formula; symmetry; system; theory; remark; result
HgBeGa4S8; C2; -; ML-r²SCAN and HSE06; -; maximum longitudinal piezoelectric stress coefficient 0.25 C/m²
Tl(0001) in contact with LaAlO3(10−10) (rhombohedral perovskite type); -; -; ML-r²SCAN+rVV10; this method failed a lab check; work of adhesion (lesser of the work of separation and twice the metal surface energy) 0.498 J m-2
Cs4 F12 Hf2 O1; No. 1; -; ML-r²SCAN+rVV10; -; E_coh 5.12 eV/atom
Rh5Cr6Cu; Immm; -; ML-r2SCAN; -; interband contribution to ε_2 at 0.5 eV 128
Ag2 Al1 In1; No. 123; -; ML-r2SCAN; -; R(550 nm) 78.0 %
Al2 Ba2 Cu1 Ir1 Sr2; No. 187; -; ML-r²SCAN+rVV10; -; θ_Debye 122 K
C2 Mo3 Si1; No. 194; -; ML-r2SCAN; -; lowest energy among non-FM spin configurations, referenced to FM -1 meV per magnetic atom
Ag3 As2; No. 2; -; ML-r²SCAN+rVV10; -; T_vis of a 10 nm film 29.2 %
Hg2OI; C2/c; at 300 K; ML-r²SCAN+rVV10; -; lattice thermal conductivity κ_l in the c direction 0.56 W m⁻¹ K⁻¹
Nb1 Ru2 Sb2 V1; No. 6; vanadium-on-Ru antisite, under the most favorable growth conditions for the defect; ML-r²SCAN+rVV10 with HSE06 band edges; further charges may be stable; ΔE_f(q = +2) with the Fermi energy at the VBM 0.27 eV
C8 Fe1 Gd21 Pd7 Ti3; No. 221; -; ML-r2SCAN; -; interband contribution to ε_2 at 2 eV 14.5
Mg1 Mo3; No. 221; -; ML-r2SCAN; -; absolute spin polarisation at the Fermi level 2.2 %